# Surrogate-model predictions for materials that may not exist (not first-principles results)

At the ML-r2SCAN level, tetragonal TiMn (space group I4/mmm) shows a resistivity times mean free path of 10 ×10⁻¹⁶ Ω m².